However they are worded, all statements below give machine-learned estimates of the named method's results, not calculations or measurements. Some random noise has been added.

In the case of amorphous Si0.6Ca0.4O1.16N0.29 on SiGe(001) with the Ag interstitial at the interface (remark: an idealized interface; a learned potential made the glass), the minimum segregation energy (interface minus semiconductor interior, at the most favourable site) from ML-r2SCAN is -1.6 eV.
The table lists the ML-HSE06 association energy (energy released on pairing, with all species neutral) for a vacant Be site and Mo substituting for Be side by side in wurtzite BeO as 8.9 eV.
Property: pairing energy (isolated neutral defects minus neutral pair, positive if bound); system: the first-neighbour pair formed by a vacant N site and Zn occupying one N site in orthorhombic Si2N2O; ML-HSE06 value: about 2.2 eV.
[ML-r2SCAN] The film-substrate work of separation (including relaxation, with the impurity remaining on the surface where it is more stable) for a layer of Pb(111) on a substrate of V-ended V2AlC(0001) (211 MAX structure) with C at 1.00 monolayer coverage sandwiched between them (remark: not checked against measurements) is 1.27 J/m².
For the nearest-neighbour pair of the S_i defect and Mn on the Ge sublattice in SiGe (F-43m), ML-HSE06 gives the pairing energy (isolated neutral defects minus neutral pair, positive if bound) as 1.70 eV.
At the ML-HSE06 level, the pairwise binding energy for a defect pair in Ge (Fd-3m) with Te on a host lattice site next to the Ru interstitial (remark: all defects neutral) is 1.1 eV.
For a single Se atom replacing O with F occupying one O site as its nearest neighbour in wurtzite ZnO (remark: all defects neutral), the pair binding energy expected from ML-HSE06 is 0.1 eV.
ML-HSE06 predicts the defect-pair binding energy for the nearest-neighbour pair of a single O atom replacing Si and the Sb-on-Si substitution in SiGe (F-43m) (remark: all defects neutral) to be 0.86 eV.
